Neither calculated nor measured, every value below is a machine-learned model's estimate of what the named method would find. Some random noise has been added.

For reference, the ML-HSE association energy (positive = bound) for neutral defects for a complex of a Na atom occupying a Ti lattice site and Ta in an interstitial position (Na_{Ti}–Ta_{i}) in antiferrodistortive SrTiO3 is 6.45 eV.
ML-HSE | the S-Cr pair (S_O–Cr_i) in A-La2O3 | pair binding energy (positive = bound) for neutral pair from neutral constituents | 0.4 eV
When a dopant-vacancy complex of composition Ge4V in Si with F at an interstitial site attached is treated with ML-HSE, the interstitial binding energy (relative to the existing neutral cluster and a distant neutral interstitial, positive if bound) is about 1.9 eV.
For a system consisting of Li at a site normally held by Mo with the Fe adatom as its nearest neighbour in monolayer MoS2, the ML-HSE pair dissociation energy (energy needed to split the neutral pair into isolated neutral defects) is 4.4 eV.
The ML-r2SCAN+rVV10 data give the work of separation for the Ir(111)-on-MoB2(10-14) interface carrying a sheet density of 4.3e14 Cl atoms per cm² (remark: this method has passed no lab check, and failed one on pairs that react) as 1.14 J m-2.
We consider substitutional Zn at the interface of VN on Si(110) (remark: an idealized interface), for which the ML-r²SCAN segregation energy (dopant energy at the best interface site minus that inside the semiconductor) is -1.9 eV.
ML-HSE puts the pair binding energy (neutral pair from neutral constituents, isolated defects minus complex) for a defect pair of Bi at the Ge position and a Pd interstitial defect in zinc-blende SiGe (alloy in an ordered configuration) at 0.4 eV.
For the interface between Tl(0001) and Ti-ended Ti2AlC(0001) containing 1.43 ML of H (remark: this method has passed no lab check, and failed one on pairs that react), the work of separation (relaxed separated slabs minus the joined interface, per unit area, with the impurity on its preferred side) at the ML-r2SCAN+rVV10 level of theory is 0.8 J m-2.
